Machine-learning estimates, not calculations

Formula, Theory, Remark, Work of separation [J/m²]
ScPd3(111)/Al(100) interface, surrogate r2SCAN+rVV10, -, 3.49
P6222 CrSi2(10-10) on F-43m GaSb(110), surrogate r2SCAN+rVV10, -, 1.97
Ti(10-11)/LaMg3(110) interface, surrogate r2SCAN+rVV10, -, 2.65
Ho2O2Se(0001)/Cs2S(001) interface, surrogate r2SCAN+rVV10, -, 0.31
Mg4Nb2O9(0001)/hexagonal CdSe(0001)A interface, surrogate r2SCAN+rVV10, -, 0.75
TaNi3(001)/AuBr(001) interface, surrogate r2SCAN+rVV10, this method failed a lab check: work of separation, 0.91
TaMoN(001)/cubic C(111) interface, surrogate r2SCAN+rVV10, this method failed a lab check: work of separation, 3.68
Cu6Sn5(001)/Cu3Sn(100) interface, surrogate r2SCAN+rVV10, -, 1.89
PdSi(111)/RuB2(110) interface, surrogate r2SCAN+rVV10, -, 3.11
Fe(110) on rutile-type ZnF2(100), surrogate r2SCAN+rVV10, "this method has passed no lab check, and failed one on pairs that react", 1.31
Cr5B3(112)/TaS2(0001) interface, surrogate r2SCAN+rVV10, -, 2.36
Ti4O5(001)/RuAl(100) interface, surrogate r2SCAN+rVV10, -, 5.33
LiRhO2(0001)/Rb2PtC2(10-10) interface, surrogate r2SCAN+rVV10, -, 1.12
Ta3S2(010)/Cu2ZnGeSe4(001) interface, surrogate r2SCAN+rVV10, this method failed a lab check: work of separation, 0.38
monoclinic MoO2(100)/hexagonal NbN(10-10) interface, surrogate r2SCAN+rVV10, -, 1.71
Pb(100)/InSe(0001) [P6_3/mmc] interface, surrogate r2SCAN+rVV10, this method failed a lab check: work of separation, 0.36